Estimates for ideal, clean interfaces

surrogate r²SCAN+rVV10 gives TiH2(112) (I4/mmm) on a NbRu(101) (P4/mmm) substrate a work of separation of 4.01 J m-2.

surrogate r²SCAN+rVV10 predicts that VTc(111) (Pm-3m) on a KErTe2(0001) (R-3m) substrate (remark: this method failed a lab check: work of separation) has a work of separation of 0.7 J m-2.

surrogate r²SCAN+rVV10 gives TaN(11-20) (P-62m) on a Mg2NF(001) (I41/amd) substrate (remark: this method failed a lab check: work of separation) a work of separation of 2.06 J m-2.

surrogate r²SCAN+rVV10 predicts that NbTe2(20-1) (C2/m) on a TaSb2(10-1) (C2/m) substrate has a work of separation of 0.5 J m-2.

surrogate r²SCAN+rVV10 gives Zn(0001) (P63/mmc) on an YSi(001) (Cmcm) substrate a work of separation of 1.69 J m-2.

surrogate r²SCAN+rVV10 gives Pt2Si(100) (I4/mmm) on an AgLaOS(102) (P4/nmm) substrate (remark: this method failed a lab check: work of separation) a work of separation of 1.46 J m-2.

surrogate r²SCAN+rVV10 predicts that Ca3VN3(100) (Cmcm) on a RbI(100) (Fm-3m) substrate has a work of separation of 0.34 J m-2.

surrogate r²SCAN+rVV10 predicts that Fm-3m Pt(110) on R32 Ni3Se2(01-12) has a work of separation of 2.49 J m-2.